| formula | symmetry | case | theory | 100 × κC/(κP + κC) |
|---|---|---|---|---|
| Mg5Te4Se | I-4m2 | temperature: 300 K | ML-r²SCAN+rVV10 | 1.2 |
| HNbTeO6 | P-31c | temperature: 300 K | ML-DFT (r2SCAN) | 10.7 |
| platinum vanadium oxide PtV2O4 | Fd-3m | temperature: 300 K | ML-r²SCAN+U | 4.7 |
| magnesium hafnium nitride MgHfN2 | Pnma | temperature: 300 K | ML-DFT (r2SCAN) | 0.8 |
| PtSO4 | Im-3m | temperature: 300 K | ML-DFT (r2SCAN) | 2.9 |
| Mn2(OH)3F | C2/c | temperature: 300 K | ML-r²SCAN+U | 10.9 |
| Ra3MgNb2O9 | P-3m1 | at 300 K | ML-DFT (r2SCAN) | 8.7 |
| La4O4Se3 | Amm2 | temperature: 300 K | ML-DFT (r2SCAN) | 4.4 |